{"compound": "B1 Li3 O3", "space_group": "#14", "system": "vanadium substituting for lithium, at the chemical potential limit most favorable to the defect", "method": "ML-r2SCAN with HSE06 band edges", "remark": "further charges may be stable", "defect formation energy at mid-gap [eV]": 2.24}
{"compound": "SrGaTaO5", "space_group": "C2/c", "system": "Eu on Sr's site, in the growth that favours it most", "method": "ML-r2SCAN with HSE06 band edges", "remark": "further charges may be stable", "defect formation energy at mid-gap [eV]": -0.13}
{"compound": "C₄H₈CrO₅", "space_group": "#15", "system": "Crᵢ center, at the chemical potential limit most favorable to the defect", "method": "ML-r2SCAN with HSE06 band edges", "remark": "further charges may be stable", "defect formation energy at mid-gap [eV]": 4.24}
{"compound": "Mg3SeTe2", "space_group": "Cc", "system": "interstitial Te, in the growth that favours it most", "method": "ML-r2SCAN with HSE06 band edges", "remark": "further charges may be stable", "defect formation energy at mid-gap [eV]": 2.00}